ML estimates (not simulated directly):

We ran ML-GW (G0W0 from HSE06) on O2BAs in I-42d and found that its estimated minimum direct band gap with spin-orbit coupling is 2.79 eV. When LaAcCrN4 in P2_1/m is calculated with ML-r²SCAN, the estimated minimum direct band gap with spin-orbit coupling is 2.04 eV. When Cs2PaSI5 in I4mm is calculated with ML-r²SCAN+rVV10, the estimated minimum direct band gap with spin-orbit coupling is 1.69 eV. We ran ML-HSE on YThTl3CdBr12 in P-1 and found that its estimated minimum direct band gap with spin-orbit coupling is 3.96 eV.